compound  space group  system  functional  remark  result
Sc5Si3 on Si(110), with segregated Zn  -  -  ML-r2SCAN meta-GGA  -  interface energy 0.59 J/m²
CuCaO2  R-3m, #166  Cu self-interstitial (Cu_{i})  ML-HSE06 hybrid DFT  further charges may be stable  transition level above valence band (0/-1) 2.65 eV
AlRuHf  P-62m, #189  (11-21) face  ML-GGA-PBEsol  -  work function 4.38 eV
1L PtS2 in contact with PdTe2  -  -  ML-r²SCAN+rVV10 with HSE06 band edges  this method failed a lab check  electron barrier 0.74 eV
SiMn2Au9  P4/mmm  neutral Si vacancy, Si-rich  ML-r2SCAN meta-GGA  -  defect formation energy -0.03 eV
Pt3SiB  P-62m  -  ML-r2SCAN meta-GGA  -  energy of formation -0.40 eV/atom
SrB2S4  Cc, #9  (101) face  ML-r2SCAN meta-GGA  -  surface energy 0.36 J/m2
Mg7NiS8  P1  -  ML-r²SCAN and HSE06  -  static permittivity 7.7
SrFe2P2Se8  P21/c, #14  -  ML-r²SCAN+U and HSE06  -  static permittivity 10.6
LaYO3(100)/monoclinic Ga2O3(100)  -  -  ML-r²SCAN+rVV10  this method failed a lab check  work of separation 1.22 J/m²
Mg2PN3  Cmc21  (201) surface, from the bulk band edges  ML-r2SCAN meta-GGA  -  ionization energy 4.98 eV
ThO2  C2/c, #15  O vacancy (V_{O}) diffusion, ion charge: -2, path: the easiest  ML-HSE06 on a learned potential's paths  -  migration barrier 0.54 eV
MgZnO3H3F  P21/m, #11  -  ML-HSE06 hybrid DFT  -  electronic permittivity 2.43
amorphous Co57Sr43 oxynitride with 38% N  -  -  ML-r²SCAN+rVV10  a learned potential made the glass  density 4.90 g/cm³
In2AuCuS4  Fmm2, #42  P dopant on a S site (P_{S}), in the growth limit that most favours this defect  ML-r²SCAN with HSE06 band edges  further charges may be stable  formation energy with Fermi level in mid gap 1.42 eV
P2S3  P21/c, #14  -  ML-r²SCAN and r²SCAN+rVV10  -  static permittivity 7.5
Ge4PAsS2  Imma, #74  -  ML-r2SCAN meta-GGA  -  plasma frequency 5.51 eV
SnNiZr  F-43m, #216  B dopant on a Sn site (B_{Sn})  ML-r²SCAN with HSE06 band edges  further charges may be stable  transition level above valence band (0/-1) 0.03 eV
Mg2C  Fm-3m  interstitial Ca, in the growth that favours it most  ML-r²SCAN with HSE06 band edges  further charges may be stable  formation energy with Fermi level in mid gap 4.16 eV
a-(Ga2O3)0.84(La2O3)0.16  -  -  ML-r2SCAN meta-GGA  a learned potential made the glass  estimated gap with tail states 3.39 eV
LaMgGa5  Pnma  -  ML-r2SCAN meta-GGA  -  energy of formation -0.40 eV/atom
Au6MoCo6Mg3  P4mm, #99  (103) face  ML-r2SCAN meta-GGA  -  work function 4.44 eV
Ti0.8Ga0.2O1.9/GaN gate stack  -  -  ML-r²SCAN with hybrid band edges  a learned potential made the glass; this method failed a lab check  electron barrier 0.80 eV
LiSr4B3P6  Im-3m  -  ML-r2SCAN meta-GGA  -  energy of formation -0.86 eV/atom